Machine-learning estimates, not calculations

Q: What does surrogate hybrid DFT (HSE06) give for Nb migration by the vacancy mechanism in GaSb [F-43m] (zinc-blende, on Ga's site, paired with a vacancy of Ga, charge -2)?
A: The migration barrier is 1.9 eV.

Task: estimate the ML-estimated DFT (r2SCAN) result for Y hopping between interstitial positions in fluorite-type CaF2 [Fm-3m, no. 225] (charge state +1).
Answer: migration barrier 1.6 eV

Q: What does ML-estimated hybrid DFT (HSE06) give for Sn hopping between interstitial positions in orthorhombic Si2N2O [Cmc2_1, no. 36] (charge state 0)?
A: The migration barrier is 0.8 eV.

Q: What does surrogate DFT (r2SCAN) give for Ta migration by the interstitial mechanism in La2O3 [P-3m1] (hexagonal, charge +2)?
A: The migration barrier is 1.72 eV.